Surrogate-model predictions

| crystal | space group | case | method | remark | charge-state transition level (+/0) referenced to the VBM [eV] |
|---|---|---|---|---|---|
| monoclinic HfO2 | P21/c | Al on Hf's site next to interstitial vanadium (V, which isn't a vacancy) | ML-DFT-HSE06 | shallow levels aren't counted | 3.65 |